Source of all values: a machine-learned model estimating the named method's output, not calculations or measurements. Some random noise has been added.

The predicted solute segregation energy (energy with the dopant at its preferred interface site less that with it in the semiconductor) for one N atom in an interstitial position at an interface site in the MoN/Si(001) stack (remark: an idealized interface), using ML-r2SCAN, is -1.0 eV.
As for a single Ga atom replacing Si at the buried interface of Hf2La2O7-covered Si(001) (remark: an idealized interface; a learned potential made the glass), the best-site segregation energy (interface minus semiconductor interior) with ML-r2SCAN comes out at -0.1 eV.
For interstitial Zn at the Si(001) face beneath a layer of AuCu3 (relaxed from COD 9013496) (remark: an idealized interface), the ML-r2SCAN minimum segregation energy (interface minus semiconductor interior, at the most favourable site) is -1.7 eV.
Within ML-r2SCAN, the interface segregation energy (referenced to the dopant inside the semiconductor, negative if the best interface site attracts it) for interstitial Au at the interface that Si3Ge(001) forms with Ga2O3 (remark: an idealized interface; a learned potential made the glass) comes to -1.8 eV.
The ML-r2SCAN functional places the interfacial dopant segregation energy for the S_Ge substitutional defect in the interfacial region of Pt3Si (cementite type)/Ge(111) (remark: an idealized interface) at -2.3 eV.
For reference, the ML-r2SCAN bulk-to-interface transfer energy (dopant energy at the best interface site minus that in the semiconductor) for Sb occupying one Ge site placed at the Li-on-Ge(111) interface (remark: an idealized interface) is about -1.9 eV.
If ML-r2SCAN is used for HfOs on Si(110) with a single N atom replacing Si at the interface (remark: an idealized interface), the resulting segregation energy is -2.5 eV.
ML-r2SCAN interfacial segregation energy for an interface between YPt2 and Si(110) containing Al substituting for Si (remark: an idealized interface): -1.3 eV.
The ML-r2SCAN number for the segregation energy (minimum dopant energy over interface sites minus its energy within the semiconductor) of the Ta_i defect at the plane of contact between MoN and Si(110) (remark: an idealized interface) is -1.3 eV.
Next is an extra Zn atom between lattice sites placed at the YGa (relaxed from COD 2310244)-on-Si(111) interface (remark: an idealized interface), where ML-r2SCAN puts the segregation energy per dopant atom at -3.6 eV.
Within ML-r2SCAN, the interface segregation energy (referenced to the dopant inside the semiconductor, negative if the best interface site attracts it) for the Bi-on-Si substitution at the Si(001) face beneath a layer of PtGe2 (CaCl2 type) (remark: an idealized interface) comes to -1.2 eV.
Note on interstitial vanadium at the boundary between Si(001) and a film of Ni2In3 (relaxed from COD 1538148) (remark: an idealized interface): bulk-to-interface segregation energy with ML-r2SCAN is about -1.4 eV.
Modelling the S interstitial at the plane of contact between Zr0.7La0.3O1.85 and Si(001) (remark: an idealized interface; a learned potential made the glass) with ML-r2SCAN, one finds that the segregation energy (final minus initial energy as the dopant leaves the semiconductor interior for the best interface site) is -1.9 eV.
